Estimates, from a fitted model

Columns: ML-estimated atomic volume [Å³]; ML-estimated melting point T_m [K]
GeH14W2C5O2F4: 9.98, 446
Fe2H12C3S7N2: 13.15, 564
C6Cl2CuH2I: 16.92, 594
Sr2MnV2HO9: 12.67, 1359
PrGa3Cd: 20.7, 1147
H4CuGa4Cl2N2: 15.37, 690
Zr5ReSi9H5: 13.26, 1612
Y4Au2O9 (No. 60): 13.54, 1924
Al3Si4Ag11Se12S6: 22.7, 1081
HfBa3Sn2O9 (No. 14): 14.21, 2345
AlH12Br3O15: 10.75, 457
Sr10Tm10Cu5O29 (C2): 13.96, 2019
HoSc3Pb2O8: 13.55, 1862
CaCo2 (No. 227): 16.03, 1341
K3Ba3P11H9N21: 12.77, 1171
Sb2S0.33O2.67: 17.45, 881
Gd2Se4O11: 14.58, 1033
Cr3Co29Si4B10: 9.72, 1546
CuTeSc: 20.6, 1563
KLaP2H4SiO7: 12.80, 937
Li2H3ZnC5BrO2: 12.95, 689
Hg2PBr: 27.5, 607
Fe4P3H3S15: 19.77, 849
SrCaYBiO6: 14.21, 2157
CaAg2C4O4N4: 14.53, 610
Sc5Sb3.9As0.1Se: 24.1, 2155
Na2Sn2O3: 17.70, 999
PdTl2F4 (Pnma): 19.09, 747
TmRh3C: 13.89, 1834
Y9Sb5S5: 26.0, 2028
Ca2Ho4Cd2SnO12: 13.39, 2063
Eu5Ag3Sb3H7: 18.70, 1004